monoclinic C6H4Cl2N2O2 (P2_1/c), neutral C-site vacancy, C-rich conditions | ML-r2SCAN+rVV10 | ΔM_net 0.0 Bohr magnetons
monoclinic Ca4Fe5Si2 (P2/m) | ML-r2SCAN | volume-specific absorption cross-section σ_abs/V of a small sphere in H₂O (400–700 nm) 20 μm²/μm³